# Learned estimates of DFT results for materials that may not exist (not simulated directly)

[ML-r2SCAN] La6PdTe5 [#12], (110)-oriented surface: adsorption energy of OOH by r2SCAN = 1.76 eV
[ML-r2SCAN+rVV10] amorphous Mo42Bi37Hf21 oxide (remark: a learned potential made the glass): Young's modulus = 55 GPa
[ML-r2SCAN] SiO2 covered by CaHf (remark: a learned potential made the glass): unrelaxed work of separation = 2.84 J/m²
[ML-r2SCAN] Nb7Ge4 [#63]: plasma frequency = 2.69 eV
[ML-r2SCAN] LiRaMg2AlSi3O10F2 [P1]: hole mass = 9.0 m_e
[ML-r2SCAN, quasi-harmonic to first order] Ga4Co7CuPd [#8]: mean linear thermal expansion at 300 K by r2SCAN = 13.3 10⁻⁶/K
[ML-r2SCAN] Na3CeY2S6 [#12], at 300 kelvin: isotopically pure lattice thermal conductivity = 3.3 W/(m K)
[ML-r2SCAN+U] MgCrF5·2H2O [#74] (remark: without LO-TO splitting): top optical phonon = 3718 cm⁻¹